Li₂CdSiO₄ (space group No. 31) was studied in ML-r²SCAN, where its largest shear d equals 14.2 pC/N.
nickel beryllium selenide (NiBeSe₂) (space group No. 115) was studied in ML-r²SCAN, where its largest shear d equals 7.5 pC/N.
beryllium monosulfide (space group No. 216) was studied in ML-r²SCAN+rVV10 and r²SCAN, where its largest shear d equals 2.41 pC/N.
HgZnO2 (space group Cm) was studied in ML-r²SCAN, where its largest shear d equals 19.8 pC/N.
SnGe₂Se₃S₃ (space group No. 146) was studied in ML-r²SCAN+rVV10 and r²SCAN, where its largest shear d equals 9.0 pC/N.
ZnMo2O6 (space group Pmn21) was studied in ML-r²SCAN+U and HSE06, where its largest shear d equals 27.2 pC/N.
Within ML-r²SCAN+rVV10 and r²SCAN, Au₂PS (space group No. 8) is found to have a largest shear d of 12.0 pC/N.
Within ML-r²SCAN+U and HSE06, La₃SO₆ (space group No. 36) is found to have a largest shear d of 8.9 pC/N.
WCr11Si24 (space group F222) was studied in ML-r²SCAN, where its largest shear d equals 3.8 pC/N.
Within ML-r²SCAN, BaLi₂SiS₄ (space group No. 23) is found to have a largest shear d of 8.4 pC/N.
ordered Mg₀.₅Zn₀.₅S (space group No. 115) was studied in ML-r²SCAN, where its largest shear d equals 6.9 pC/N.
lead manganite (space group No. 99) was studied in ML-r²SCAN, where its largest shear d equals 31.8 pC/N.
AgH12PdAu2 (space group Cm) was studied in ML-r²SCAN, where its largest shear d equals 20.7 pC/N.
SrMnF4 (space group Cmc21) was studied in ML-PBEsol+U, where its largest shear d equals 26.3 pC/N.
Within ML-r²SCAN, BaMgTe₂O₇ (space group No. 21) is found to have a largest shear d of 7.2 pC/N.
Within ML-r²SCAN, calcium indium aluminum sulfide (Ca₂InAlS₅) (space group No. 36) is found to have a largest shear d of 16.3 pC/N.
TiIn₃GeAsP₄ (space group No. 24) was studied in ML-r²SCAN, where its largest shear d equals 2.19 pC/N.
Within ML-PBEsol+U, FeGeO₃F (space group No. 38) is found to have a largest shear d of 5.2 pC/N.
Within ML-r²SCAN, Pb7Cr8PoO32 (space group P1) is found to have a largest shear d of 39 pC/N.
YBiAs2O8 (space group I-4m2) was studied in ML-r²SCAN, where its largest shear d equals 9.9 pC/N.
Within ML-r²SCAN and HSE06, nickel zirconium chromium sulfide (NiZrCr₄S₈) (space group No. 216) is found to have a largest shear d of 3.5 pC/N.
barium copper tin sulfide (space group No. 152) was studied in ML-r²SCAN, where its largest shear d equals 5.1 pC/N.
Within ML-r²SCAN+rVV10 and r²SCAN, Ba₂Sr₂BiSbSe (space group No. 107) is found to have a largest shear d of 2.56 pC/N.
ordered TlSe₀.₅S₀.₅ (space group No. 8) was studied in ML-r²SCAN+rVV10 and r²SCAN, where its largest shear d equals 44 pC/N.
Sr2FeCu2GaO7 (space group Ima2) was studied in ML-r²SCAN and HSE06, where its largest shear d equals 6.1 pC/N.
Within ML-r²SCAN, ordered Ba₀.₅Ca₀.₅ZnF₄ (space group No. 82) is found to have a largest shear d of 15.7 pC/N.
Within ML-r²SCAN, Co₄Be₃Si₃N₁₂S (space group No. 218) is found to have a largest shear d of 1.49 pC/N.
ordered AlSb₀.₇₅P₀.₂₅ (space group No. 215) was studied in ML-r²SCAN, where its largest shear d equals 1.83 pC/N.
Within ML-r²SCAN, ordered Mg₀.₅Cd₀.₅Se (space group No. 156) is found to have a largest shear d of 13.6 pC/N.
Within ML-r²SCAN, ordered LiIn₀.₅Al₀.₅S₂ (space group No. 121) is found to have a largest shear d of 10.6 pC/N.
zinc beryllium sulfide (ZnBeS₂) (space group No. 8) was studied in ML-r²SCAN, where its largest shear d equals 1.27 pC/N.